Machine-learning estimates, not calculations

We ran ML-predicted r2SCAN+rVV10 on P-31c Ti6O(0001) on Pmmn Cu3Ge(100) and found that its work of separation is 3.84 J/m².